At the ML-r²SCAN level, TiGeZnOx glass (Ti:Ge:Zn = 46:39:15) (remark: a learned potential made the glass) shows a static dielectric constant of 15.1.

At the ML-r2SCAN+rVV10 with HSE06 band edges level, a Tl vacancy (VTl) in rhombohedral BiTlNaRb in R3m, no. 160 (in the growth regime where the defect forms most readily) (remark: further charges may be stable) shows a defect formation energy at mid-gap of 0.49 eV.

According to ML-r2SCAN+rVV10 with HSE06 band edges, the CdF2(110)/LiAlGe(110) heterojunction has a valence band lineup (film measured from the substrate) of -5.31 eV.

According to ML-r²SCAN, the (110) surface of Li2BeSiSe4 in I-4 has a surface energy of 0.53 J m⁻².

According to ML-r2SCAN+rVV10, monoclinic TiKCsSe3(31-2) surface in C2/m, no. 12 has a surface energy of 0.27 J m⁻².

At the ML-HSE06+SOC level, the Al0.125Ga0.875As0.5625Sb0.4375–Ga0.75In0.25As heterointerface grown on In0.625Al0.375P(001) (remark: this method failed a lab check) shows a valence band lineup (first layer measured from the second layer) of 0.41 eV.

According to ML-HSE06+SOC, Al0.4375Ga0.5625Sb/In0.125Al0.125Ga0.75Sb on InAs(110) (remark: this method failed a lab check) has a valence band lineup (first layer measured from the second layer) of -0.19 eV.

According to ML-RPBE, orthorhombic MnAuPt4CoCa(001) surface in Pmmn, no. 59 has a ΔE_H (RPBE) of -0.40 eV.

According to ML-r2SCAN+rVV10, triclinic MgLiRbTe2 in P1, no. 1 (remark: without LO-TO splitting) has a highest-frequency Γ mode without LO–TO splitting of 348 1/cm.

According to ML-r2SCAN+U, tetragonal CoCaSi4O10 in P4/ncc, no. 130 has a predicted bandgap of 3.88 eV.

At the ML-HSE06+SOC level, the Ge0.4375Si0.5625–Al0.875In0.125P heterointerface grown on Si(001) (remark: this method failed a lab check) shows a conduction band lineup (second layer measured from the first layer) of -0.11 eV.

According to ML-r2SCAN+rVV10, Pm-3m NbRh3(110) on I-42d CuInS2(101), fit 2 (remark: this method failed a lab check) has an ideal work of separation of 2.66 J m⁻².